Estimated by a model fitted to DFT

According to ML-estimated r²SCAN+rVV10, Cu3Au-type VIr3(110) with an orthorhombic FeAl6(001) overlayer has a work of separation W_sep of 5.57 J/m2.